Machine-learning estimates for real and hypothetical materials (not first-principles results)

[ML-r2SCAN meta-GGA] Li2MgZnS2O5 (space group I4mm): clamped-ion dielectric permittivity ε(∞) = 3.05
[ML-r2SCAN+rVV10] amorphous Nb2O5-GeO2 (molar ratio 44.9:55.1) (remark: a learned potential made the glass): gravimetric density = 3.94 g/cm3
[ML-r2SCAN+rVV10] Ta4N5 (001) (I4/m) with a Nb3Te (111) (Pm-3n) overlayer (remark: this method failed a lab check): ideal work of separation = 3.24 J m-2
[ML-r2SCAN meta-GGA] crystalline Mo3VN4 on amorphous HfO2 (remark: a learned potential made the glass; this method failed a lab check): effective workfunction Φ_eff = 4.00 eV
[an ML model of a dielectric-dependent hybrid+SOC] SrTiO3/CaTiO3 heterostructure, (001) orientation, at the in-plane lattice constant of SrTiO3 (remark: this method failed a lab check): conduction-band edge of CaTiO3 above that of SrTiO3 = 0.15 eV
[ML-r2SCAN+U] Sr2CoO2I2 (space group I4/mmm): hole effective mass mp* = 1.08 m0
[ML-r2SCAN meta-GGA] Ag11Mg11Fe3GaO3F39 (space group P3): estimated band-gap energy = 1.17 eV
[ML-r2SCANh] LaTaO4 (space group I4_1/amd): static dielectric constant ε0 = 10.6
[ML-r2SCAN with HSE06's shift] amorphous Al2O3-ZrO2-Ta2O5 (molar ratio 34.8:51.9:13.3) (remark: a learned potential made the glass; this method failed a lab check): estimated band gap energy by the Tauc method = 5.06 eV
[ML-r2SCAN meta-GGA] CaTiO3 (space group R3c): static dielectric constant ε0 = 49.8
[ML-r2SCAN meta-GGA] Sc6Os7Ca16 (space group Fm-3m) (remark: without LO-TO splitting): maximum zone-center phonon frequency (no LO-TO splitting) = 274 cm^-1
[ML-r2SCAN meta-GGA] Li2CdGeO4 (space group Pc): shear modulus G = 35.0 GPa
[ML-r2SCAN+U+rVV10] CsTlMnF4 (space group P21/m): hole effective mass mp* = 11.9 m0
[ML-r2SCAN meta-GGA] amorphous SiO2/HfO2 stack with a layer of radium oxide (remark: a learned potential made the glass; this method failed a lab check; the HfO2 is largely crystalline): threshold voltage shift ΔVth = -1.120 V
[ML-r2SCAN+rVV10] amorphous SiO2-Na2O-Al2O3 (molar ratio 57.1:25.7:17.1) (remark: a learned potential made the glass): gravimetric density = 2.42 g/cm3
[ML-r2SCAN+rVV10, without spin-orbit coupling, over all directions] CaIn2Te4 (space group R-3m): electron effective mass m* = 0.123 m0